Learned estimates of DFT results for known or invented materials (not simulated directly):

Within ML-DFT-r2SCAN, Rh3Sn2Al (Immm, #71) is found to have a N(EF) with SOC of 0.295 per eV per atom. Sn4Co3RhSr2 (P-4m2, #115) was studied in ML-DFT-r2SCAN, where its N(EF) with SOC equals 0.525 per eV per atom.